Estimates for ideal, clean interfaces

- Fm-3m Al(100) on P4/mbm Hf3Si2(111): surrogate r2SCAN+rVV10 work of separation W_sep 3.11 J m-2
- I4/mcm Ta5Si3(101) on P21/m ZrS3(001): surrogate r2SCAN+rVV10 (remark: this method failed a lab check: work of separation) work of separation W_sep 2.87 J m-2
- cubic YSe(100) grown on fcc Au(100): surrogate r2SCAN+rVV10 work of separation W_sep 2.3 J m-2
- orthorhombic Pd₇Se₄(110) grown on cubic DyH₂(111): surrogate r2SCAN+rVV10 work of separation W_sep 2.35 J m-2
- Pnma YAlO3(100) on P21/m HfSe3(001): surrogate r2SCAN+rVV10 work of separation W_sep 0.48 J m-2
- P63/mmc RhTe(10-11) on I4/mmm In(001): surrogate r2SCAN+rVV10 work of separation W_sep 2.01 J m-2
- orthorhombic TiSi(001) grown on hexagonal ZnS(101̄0): surrogate r2SCAN+rVV10 (remark: this method failed a lab check: work of separation) work of separation W_sep 1.3 J m-2
- B2 TbMg(110) grown on cubic ScSb(100): surrogate r2SCAN+rVV10 work of separation W_sep 1.5 J m-2
- cubic ScAl₃(110) grown on cubic ZnAl₂O₄(110): surrogate r2SCAN+rVV10 (remark: this method failed a lab check: work of separation) work of separation W_sep 2.04 J m-2
- body-centered tetragonal In(001) grown on tetragonal MoO₂(100): surrogate r2SCAN+rVV10 work of separation W_sep 0.75 J m-2
- orthorhombic PtO₂(010) grown on cubic SrTiO₃(110): surrogate r2SCAN+rVV10 work of separation W_sep 2.1 J m-2
- orthorhombic AlInN₂(010) [wurtzite (10-10)] grown on rhombohedral NiBr₂(0001): surrogate r2SCAN+rVV10 work of separation W_sep 0.4 J m-2
- orthorhombic HfSi₂(010) grown on wolframite InNbO₄(110): surrogate r2SCAN+rVV10 (remark: this method failed a lab check: work of separation) work of separation W_sep 2.4 J m-2
- Pm-3m LaPb3(100) on Fm-3m Pt(111): surrogate r2SCAN+rVV10 work of separation W_sep 3.42 J m-2
- Pm-3m ZrRu(110) on Fm-3m LiBr(110): surrogate r2SCAN+rVV10 (remark: this method failed a lab check: work of separation) work of separation W_sep 0.88 J m-2
- cubic ScPd₃(111) grown on L12 Ni₃Si(111): surrogate r2SCAN+rVV10 work of separation W_sep 3.62 J m-2
- P6/mmm YB2(10-11) on Im-3m Mo(100): surrogate r2SCAN+rVV10 work of separation W_sep 3.88 J m-2
- β′-TaRu(111) grown on tetragonal ZnGeP₂(110): surrogate r2SCAN+rVV10 (remark: this method failed a lab check: work of separation) work of separation W_sep 3.12 J m-2
- rhombohedral Ti₈C₅(011̄2) grown on orthorhombic CuSbS₂(001): surrogate r2SCAN+rVV10 (remark: this method failed a lab check: work of separation) work of separation W_sep 2.95 J m-2
- Fm-3m SrTe(100) on P4/mmm K2PdCl4(001): surrogate r2SCAN+rVV10 work of separation W_sep 0.24 J m-2
- Fm-3m CoSi2(111) on I4/mmm MoSi2(001): surrogate r2SCAN+rVV10 work of separation W_sep 3.03 J m-2
- Os(0001)/α-silicon nitride-type Si₃N₄(0001) stack: surrogate r2SCAN+rVV10 (remark: this method failed its lab check) work of separation W_sep 2.19 J m-2
- F-43m BP(110) on P-43m Cu3NbS4(110): surrogate r2SCAN+rVV10 work of separation W_sep 1.07 J m-2
- Li(110)/Ti-terminated PbTiO₃(100) stack: surrogate r2SCAN+rVV10 (remark: this method failed a lab check: a work of adhesion's change between two substrates) work of separation W_sep 1.98 J m-2